In place of calculations or measurements, all entries below give a machine-learned model's estimate of what the named method would yield. Some random noise has been added.

The ML-HSE06 functional places the binding energy (energy released when two neutral defects form a neutral pair) for the nearest-neighbour configuration of the Si_Mo substitutional defect and a single H adatom in monolayer MoSe2 at about 1.61 eV.
Here the interstitial-to-cluster binding energy for the vacancy-dopant cluster Si2V in germanium after capturing N at an interstitial site (remark: all defects neutral) is given by ML-HSE06 as 4.1 eV.
For the relaxed adhesion energy (work per area to split the interface, minimized over which surface keeps the impurity) for ZnGa2O4(001) (spinel structure) covered first with C at a dose of 5.8e14 cm^-2 and then with Ir(111) (remark: this method failed a lab check: a work of adhesion's change between two substrates), the ML-r2SCAN+rVV10 value is 1.0 J/m2.
The table lists the ML-r2SCAN segregation energy (dopant energy at the best interface site minus that inside the semiconductor) for a substitutional Zn atom at the HfMo2/Si(110) interface (remark: an idealized interface) as -2.23 eV.
Our ML-r2SCAN estimate of the work of separation (relaxed separated slabs minus the joined interface, per unit area, with the impurity on its preferred side) for ZnO(10-10) (wurtzite structure) coated with Re(0001), with 12.9 atoms/nm² of N at the boundary (remark: not checked against measurements) is 0.49 J/m2.
Applied to Al at an interstitial site trapped by a vacant site bordered by three Al in substitutional positions in silicon, ML-HSE06 gives the interstitial binding energy (relative to the existing neutral cluster and a distant neutral interstitial, positive if bound) as 3.0 eV.
For reference, the ML-HSE06 defect binding energy (pair and separate parts all uncharged, positive means bound) for one S atom in an interstitial position paired with substitutional Cr on the Ge site at nearest-neighbour distance in germanium is 1.0 eV.
For a system consisting of the first-neighbour pair formed by substitutional C on the Si site and Ba at a site normally held by Si in silicon, the ML-HSE06 pair binding strength (energy by which the neutral pair lies below its separate neutral constituents) is 1.1 eV.
With the ML-HSE06 functional, the binding energy for the H_As substitutional defect as a nearest neighbour of the Ti interstitial in zinc-blende GaAs (remark: all defects neutral) works out to 2.1 eV.
